Surrogate-model predictions

- monoclinic HfO2 (space group P21/c), substitutional Be on the Hf site as a nearest neighbour of a single Ba atom replacing Hf: estimated HSE06 binding energy for Ba_Hf(0) + Be_Hf(0) → Ba_Hf–Be_Hf(0) 2.59 eV
- 4H-SiC (space group P63mc), P_Si-V_C pair: ML-predicted HSE06 pair binding energy for a Fermi level at the valence band's top -0.62 eV
- silicon, complex of substitutional S on the Si site and one Ag atom in place of a host Si atom at nearest-neighbour separation: ML-HSE06 binding energy for E_F pinned at the valence band's top 1.26 eV